Machine-learning estimates, not calculations

| Compound | Symmetry | System | Method | Remark | Result |
|---|---|---|---|---|---|
| rutile SnO2 | P42/mnm | Hf on Sn's site next to interstitial Be | surrogate HSE06 | - | binding energy of the complex for Hf_{Sn}[0] + Beᵢ[2+] → (Hf_{Sn}–Beᵢ)[2+] (positive = bound) 0.21 eV |
| Si-I | - | Au_{Si}-Beᵢ associate | ML-HSE06 | shallow levels aren't counted | trap level E_t − E_v (+/0) 0.48 eV |
| alpha-quartz SiO₂ | - | I_{O}-V_{O} associate | ML-estimated HSE06 | shallow levels aren't counted | acceptor ionization energy (0/-) 7.18 eV |
| LaAlO3 | R-3c | Co migration by the interstitial mechanism, rhombohedral, charge +3 | surrogate HSE06 | - | migration barrier 1.69 eV |
| cubic Y₂O₃ | - | V_{Y}-Cuᵢ associate | surrogate HSE06 | - | binding energy of the complex for V_{Y}[2-] + Cuᵢ[2+] → (V_{Y}–Cuᵢ)[0] (positive = bound) 3.61 eV |
| TiO₂ | P4₂/mnm, tetragonal | vacancy-mediated P diffusion on the Ti sublattice, rutile, q = -3 | ML-r2SCAN | - | migration barrier 1.93 eV |
| 2H-AlN | - | W_{Al}-Zr_{Al} associate | ML-HSE06 | - | binding energy of the complex for W_{Al}[3+] + Zr_{Al}[+] → (W_{Al}–Zr_{Al})[4+] (positive = bound) -1.58 eV |
| monoclinic HfO2 | P21/c | Be on Hf's site next to Mg on Hf's site | ML-HSE06 | - | binding energy of the complex for Be_{Hf}[-] + Mg_{Hf}[0] → (Be_{Hf}–Mg_{Hf})[-] (positive = bound) 1.45 eV |